Formula; Space group; Case; Functional; Electron work function [eV]
La4Sb3As; Cmmm; (001) surface; ML-r2SCAN; 3.85